These calculated values have been blurred a little, so none is exact

approximate HSE06 predicts that the nearest-neighbour pair of C at a site normally held by Ga and a single Mn atom replacing Ga in hexagonal GaN has a transition level above valence band (+2/+1) of 0.7 eV. approximate r2SCAN predicts that Ni migration by the vacancy mechanism in CaF2 in Fm-3m (fluorite-type, on Ca's site, paired with a vacancy of Ca, charge -2, unpaired electrons: 2) has a hopping barrier for long-range diffusion (in all three dimensions) of 1.42 eV. approximate HSE06 gives a complex of Al at a Si site and substitutional Be on the Si sublattice in 4H-SiC an energy of the -1/-2 transition above the valence band top of 1.41 eV. approximate HSE06 gives one Sc atom in place of a host Hf atom and In substituting for Hf on neighbouring sites in monoclinic HfO2 in P21/c (remark: the host may rearrange around In_Hf–Sc_Hf(+1)) an energy of the +1/0 transition above the valence band top of 0.77 eV. approximate HSE06 gives the -1 state of the N_S-V_S pair in WS2 (bulk 2H) a kinetic barrier to long-range diffusion (within the (0 0 1) plane) of 3.63 eV. approximate HSE06 gives a Li interstitial beside Zn substituting for Ga in β-Ga2O3 in C2/m a pair binding energy (Zn_Ga(+1) + Li_i(+1) → Zn_Ga–Li_i(+2)) of -0.43 eV. approximate r2SCAN gives Fe_i^+1 in Ge in Fd-3m (diamond-cubic, unpaired electrons: 3) (remark: The search reached its limit of time before it had tried every likely hop, so a lower path is likelier than usual) a migration barrier (in all three dimensions) of 0.55 eV. approximate HSE06 predicts that the S_C-Si_C complex in C in Fd-3m has a binding energy of the +2 complex of -0.48 eV.